A fitted model's guesses for possibly hypothetical materials (not simulated directly)

Q: What does ML-HSE06 + spin-orbit coupling give for the In0.25Al0.375Ga0.375As/Hg0.4375Zn0.5Mg0.0625Se heterojunction on GaAs(001)?
A: The predicted bandgap of the second layer is 1.04 eV.